| formula | space group | system | functional | remark | result |
|---|---|---|---|---|---|
| CoGdSi | P4/nmm, tetragonal | - | ML-PBEsol | - | electron-phonon resistivity at 300 K 36.0 micro-ohm cm |
| (001) Ta2NiAgO6 surface | C2/m, monoclinic | - | ML-r2SCAN | - | surface energy per unit area 0.52 J/m² |
| GaMgB3O7 | P4/mcc, tetragonal | at 300 K | ML-r2SCAN | - | phonon thermal conductivity of the isotopically pure crystal 15.9 W/mK |
| C13H12N2O | P-1, triclinic | interstitial Li (Li_i) | ML-DD-RSH-CAM | further charges may be stable | E(+1/0) - E_VBM 3.81 eV |
| amorphous Si76Be19Ta5 oxynitride with 10% N | - | - | ML-r2SCAN | a learned potential made the glass | predicted gap with tail states 3.45 eV |
| ordered Cs1.5Rb0.5AuP | Pm, monoclinic | - | ML-r2SCAN+rVV10 | - | predicted VBM–CBM gap 0.96 eV |
| film of orthorhombic SrRuO3(010) on cubic AlP(110) | - | - | ML-r2SCAN+rVV10 | this method failed a lab check | work of separation 2.35 J/m² |
| amorphous SiO2/HfO2 gate stack with 50% B–50% W oxide dipole layer | - | - | ML-r2SCAN | a learned potential made the glass; this method failed a lab check; the HfO2 is largely crystalline | threshold voltage shift -0.211 V |